Estimated by a model fitted to DFT

Task: estimate the ML-r2SCAN+rVV10 result for cubic NbC (100) on trigonal Zr$_{5}$Te$_{6}$ (11$\bar{2}$0).
Answer: ideal work of separation 1.65 J/m²

Task: estimate the ML-r2SCAN+rVV10 result for Pm-3m Sr3SnO(110) on Pnnm PtGe2(110).
Answer: ideal work of separation 1.46 J/m²